Learned estimates of DFT results for known or invented materials (not calculations).

With ML-DFT (r2SCAN), we obtain for Zn₅Mg₇ [Pmma, No. 51] a modulus of elasticity in shear of 26.3 GPa. Calculations on Ca₁₀Ra₃Ba₃O₁₆ [P4/mmm, No. 123] with ML-r2SCAN, quasi-harmonic to first order yield an αV/3 at room temperature (r2SCAN) of 14.3 ppm/°C. With ML-r2SCAN+rVV10, we obtain for Si₈H₁₂Cl₄FeN₆ [P-1, No. 2] a me* of 13.5 m₀. Calculations on cubic RbI(100) with a cubic Ir(100) overlayer with ML-r2SCAN+rVV10 (remark: this method failed a lab check) yield a work of separation of 0.75 J m-2. Calculations on ZnMn [Fd-3m, No. 227] with ML-DFT (r2SCAN) yield a modulus of elasticity in shear of 43.0 GPa. With ML-r2SCAN+rVV10, we obtain for BL CoPS₃ (remark: this method failed a lab check) a work of separation of 0.294 J m-2. Calculations on L-Mg₂NF(001) with a cubic BaF₂(111) overlayer with ML-r2SCAN+rVV10 (remark: this method failed a lab check) yield a work of separation of 0.64 J m-2. With ML-DFT (r2SCAN), we obtain for crystalline NbYN₂ on an amorphous HfO₂ substrate, interfacial oxygen 7 nm⁻² (remark: a learned potential made the glass) an ideal work of separation with unrelaxed surfaces of 4.30 J m-2. Calculations on amorphous N62Ta38 oxide with ML-r2SCAN+rVV10 (remark: a learned potential made the glass) yield a dens. of 5.30 g cm⁻³. Calculations on 6H-SiC(0001) covered by Sc₂Sb with ML-r2SCAN with HSE06 band edges (remark: this method failed a lab check) yield an electron Schottky barrier of 0.86 eV. With ML-DFT (r2SCAN), we obtain for Ga₂AsP(001) covered by Ta an interfacial energy of 0.13 J m-2. Calculations on the Co(As) defect in Cu₄KAsS₄ [P2₁, No. 4] (in the growth that favours it most) with ML-r2SCAN with HSE06 band edges (remark: further charges may be stable) yield an E_form (EF at midgap) of 1.51 eV. Calculations on MgAuInS2 [P4/nmm] with ML-r2SCAN+rVV10 yield a modulus of elasticity in shear of 20.6 GPa. Calculations on a-SiO₂-GeO₂-B₂O₃ (molar ratio 64.9:30.4:4.7) with ML-r2SCAN with HSE06's shift (remark: a learned potential made the glass; this method failed a lab check) yield a predicted E_Tauc of 6.04 eV. With ML-DFT (r2SCAN), we obtain for HgPt₈SrSi₈ [P4/m, No. 83] a bulk elastic modulus of 154 GPa. With ML-r2SCAN+rVV10 with HSE06 band edges, we obtain for orthorhombic YAlO₃(001) contacted by orthorhombic ZrPtGe(100) (remark: this method failed a lab check) an electron Schottky barrier of 2.93 eV. Calculations on Ba2MgCuW2S2O16 [P-1] with ML-DFT (r2SCAN) (remark: without LO-TO splitting) yield a highest Γ-point phonon frequency of 1134 cm⁻¹. Calculations on a (0001)-oriented surface of Bi₃CuHf₅ [P6₃/mcm, No. 193] with ML-DFT-PBEsol yield a work function Φ of 3.55 eV. With ML-DFT (r2SCAN), we obtain for a-Te₄₆Ge₄₅Ga₉ (remark: a learned potential made the glass) a low-frequency dielectric constant of 26.6. With ML-r2SCAN with HSE06 band edges, we obtain for AlGaN₂(10-10) covered by ScGa₃ (remark: this method failed a lab check) an electron Schottky barrier of 1.58 eV. With ML-DFT (r2SCAN), we obtain for Cr₂Sc₂Au₃AgO₈ [C2/m, No. 12] a predicted bandgap energy of 0.90 eV. With ML-r2SCAN+U, we obtain for Fe₂CsBr₆ [Pnma, No. 62] (at 300 K) a monoisotopic lattice thermal conductivity of 0.37 W/(m K). With ML-DFT (r2SCAN), we obtain for AuInMg₂YLa₂ [C2/m, No. 12] (remark: without LO-TO splitting) a highest Γ-point phonon frequency of 222 cm⁻¹. With ML-hybrid DFT (HSE06), we obtain for ZrIn2Ga8Si2N14 [Fm-3m] a predicted bandgap energy of 2.31 eV.